Properties predicted by machine learning for materials that may not exist (not first-principles results)

[ML-r²SCAN] tetragonal InAgBa₂O₄ [P4/mmm]: energy of formation = -2.0 eV/atom